Machine-learning estimates, not calculations

Formula  Symmetry  System  Theory  Remark  Result
diamond-cubic carbon  Fd-3m, no. 227  diffusion of interstitial Cr, q=0  ML-HSE06  -  migration barrier 2.3 eV
beta-gallium oxide  C2/m, no. 12  complex of the H interstitial and the Be interstitial (H_i–Be_i)  ML-estimated HSE06  -  binding energy E_b (energy cost of separating the pair) for neutral defects 0.45 eV
4H-silicon carbide  -  complex of the F interstitial and substitutional Sc on the C site (F_i–Sc_C)  ML-estimated HSE06  -  binding energy E_b (energy cost of separating the pair) for Sc_C⁰ + F_i¹⁻ -> (Sc_C-F_i)¹⁻ 1.25 eV
zinc-blende AlAs  F-43m  Mg on Al's site next to Si on Al's site  ML-HSE06  -  binding energy E_b (energy cost of separating the pair) for neutral defects 2.49 eV
bromellite (beryllium oxide)  -  complex of substitutional Ti on the Be site and substitutional Mg on the Be site (Ti_Be–Mg_Be)  estimated HSE06  -  binding energy E_b (energy cost of separating the pair) for Mg_Be⁰ + Ti_Be⁰ -> (Mg_Be-Ti_Be)⁰ 0.34 eV
rutile SnO2  P42/mnm  Ta on Sn's site next to interstitial Cu  ML-HSE06  -  binding energy E_b (energy cost of separating the pair) for E_F at the VBM -0.84 eV
2H-molybdenum disulfide  P6_3/mmc, no. 194  complex of substitutional La on the Mo site and substitutional Cl on the S site (La_Mo–Cl_S)  estimated HSE06  -  binding energy E_b (energy cost of separating the pair) for neutral defects 1.62 eV
sphalerite zinc telluride  -  complex of substitutional Sr on the Zn site and substitutional As on the Zn site (Sr_Zn–As_Zn)  ML-HSE06  -  binding energy E_b (energy cost of separating the pair) for As_Zn¹⁺ + Sr_Zn⁰ -> (As_Zn-Sr_Zn)¹⁺ 0.27 eV
diamond cubic silicon  -  complex of the Li interstitial and a substitutional As dopant (Li_i–As_Si)  ML-estimated HSE06  -  binding energy E_b (energy cost of separating the pair) for As_Si¹⁺ + Li_i¹⁺ -> (As_Si-Li_i)²⁺ -0.47 eV
cubic yttrium oxide  -  complex of interstitial O and substitutional B on the Y site (O_i–B_Y)  surrogate HSE06  -  binding energy E_b (energy cost of separating the pair) for neutral defects 0.61 eV
anatase titanium dioxide  I4_1/amd, no. 141  complex of substitutional Sc on the Ti site and substitutional P on the O site (Sc_Ti–P_O)  estimated HSE06  -  binding energy E_b (energy cost of separating the pair) for P_O⁵⁺ + Sc_Ti¹⁻ -> (P_O-Sc_Ti)⁴⁺ 0.71 eV
3C-gallium phosphide  -  complex of the Ni interstitial and substitutional Cd on the Ga site (Ni_i–Cd_Ga)  surrogate HSE06  -  binding energy E_b (energy cost of separating the pair) for Cd_Ga¹⁻ + Ni_i⁰ -> (Cd_Ga-Ni_i)¹⁻ 0.2 eV
zinc-blende GaAs  F-43m  N on As's site next to Y on Ga's site  estimated HSE06  -  binding energy E_b (energy cost of separating the pair) for E_F at the CBM 0.69 eV
hafnium silicate  I4_1/amd, no. 141  complex of substitutional Ga on the Si site and substitutional F on the O site (Ga_Si–F_O)  ML-HSE06  -  binding energy E_b (energy cost of separating the pair) for F_O¹⁻ + Ga_Si¹⁻ -> (F_O-Ga_Si)²⁻ 0.34 eV
boron nitride  F-43m, no. 216  complex of the Cr interstitial and substitutional S on the N site (Cr_i–S_N)  ML-HSE06  -  binding energy E_b (energy cost of separating the pair) for E_F at the VBM -1.84 eV
MgO  Fm-3m  interstitial H next to interstitial N  estimated HSE06  shallow levels aren't counted  (2+/1+) CTL above the VBM 1.54 eV